Machine-learning estimates, not calculations

Ama2 Sr2SnS4(100) on R-3c NdAlO3(11-20) by ML-predicted r2SCAN+rVV10 -> work per unit area to separate the interface into two free surfaces 0.64 J/m²
TaN (10-10) (P-6m2) on top of tetragonal ZrAl3 (001) by ML-predicted r2SCAN+rVV10 -> work per unit area to separate the interface into two free surfaces 3.02 J/m²
hexagonal Mg (10-10) on top of hexagonal K3Sb (0001) by ML-predicted r2SCAN+rVV10 (remark: this method failed a lab check: work of separation) -> work per unit area to separate the interface into two free surfaces 0.61 J/m²
orthorhombic ZrPtGe (001) on top of trigonal HfTe2 (0001) by ML-predicted r2SCAN+rVV10 -> work per unit area to separate the interface into two free surfaces 1.06 J/m²
tetragonal TaP (101) on top of trigonal CuScS2 (11-20) by ML-predicted r2SCAN+rVV10 (remark: this method failed a lab check: work of separation) -> work per unit area to separate the interface into two free surfaces 1.37 J/m²
R-3m RbSmS2(10-14) on P21/m ZrS3(001) by ML-predicted r2SCAN+rVV10 -> work per unit area to separate the interface into two free surfaces 0.31 J/m²
orthorhombic Cu3Sn (100) on top of tetragonal InPS4 (100) by ML-predicted r2SCAN+rVV10 (remark: this method failed a lab check: work of separation) -> work per unit area to separate the interface into two free surfaces 0.73 J/m²
tetragonal TiAl3 (101) on top of NaCl-type LaBi (100) by ML-predicted r2SCAN+rVV10 -> work per unit area to separate the interface into two free surfaces 1.52 J/m²
F-43m ZnSe(111)B on P6322 BaAl2O4(0001) by ML-predicted r2SCAN+rVV10 -> work per unit area to separate the interface into two free surfaces 1.21 J/m²
Im-3m W(110) on Pm-3m HoTl(111) by ML-predicted r2SCAN+rVV10 -> work per unit area to separate the interface into two free surfaces 3.13 J/m²
wurtz-kesterite Ag2ZnSiS4 (010) on top of CaFe2O4-type SrIn2O4 (101) by ML-predicted r2SCAN+rVV10 -> work per unit area to separate the interface into two free surfaces 0.55 J/m²
TiSi2 (111) (Fddd) on top of orthorhombic Ir2Si (100) by ML-predicted r2SCAN+rVV10 -> work per unit area to separate the interface into two free surfaces 4.5 J/m²
CaMoO4 (001) (scheelite structure)–Hf (0001) interface by ML-predicted r2SCAN+rVV10 (remark: this method failed a lab check: a work of adhesion's change between two substrates) -> reversible work per unit area to separate the interface into two free surfaces 2.91 J/m²
trigonal Pr2O2S (0001) on top of tetragonal PbTiO3 (100) by ML-predicted r2SCAN+rVV10 -> work per unit area to separate the interface into two free surfaces 1.35 J/m²
cubic LaMg2 (110) on top of cubic RbCaF3 (110) by ML-predicted r2SCAN+rVV10 (remark: this method failed a lab check: work of separation) -> work per unit area to separate the interface into two free surfaces 0.97 J/m²
tetragonal CrO2 (100) on top of α-Ta (100) by ML-predicted r2SCAN+rVV10 -> work per unit area to separate the interface into two free surfaces 4 J/m²